compound	symmetry	system	method	remark	result
Si0.84375Ge0.15625/AlAs on Ge(110)	-	-	ML-HSE06+SOC	this method failed a lab check	conduction band offset (AlAs relative to Si0.84375Ge0.15625) 0.36 eV
Sr2CuNiO4	P4/mmm	-	ML-DFT-r2SCAN	without LO-TO splitting	highest phonon wavenumber at q = 0 (without LO–TO splitting) 608 cm-1
BaZnOS (barium zinc oxysulfide)	P6_3mc	neutral point defect V_O, μ_O at the O-rich limit	ML-DFT-HSE06	-	E_f 4.37 eV
amorphous Zn54Si46 oxide	-	-	ML-r²SCAN+rVV10	a learned potential made the glass	Young's modulus 75 GPa
KTaO3/K0.5Ag0.5Nb0.75Sb0.25O3 on SrZrO3(001)	-	-	an ML model of a dielectric-dependent hybrid+SOC	this method failed a lab check	conduction band offset (K0.5Ag0.5Nb0.75Sb0.25O3 relative to KTaO3) -0.56 eV
amorphous Si$_{0.55}$Al$_{0.28}$Sr$_{0.17}$O$_{1.38}$N$_{0.21}$	-	-	ML-DFT-r2SCAN	a learned potential made the glass	formation energy per atom -2.80 eV atom⁻¹
film of hexagonal Mg(10-10) on orthorhombic SnS(100)	-	-	ML-r²SCAN+rVV10 with HSE06 band edges	this method failed a lab check	n-type barrier height 0.27 eV
post-perovskite CaPtO3(001)/cubic Si(111)	-	-	ML-r²SCAN+rVV10	this method failed a lab check	interfacial work of separation 3.27 J m-2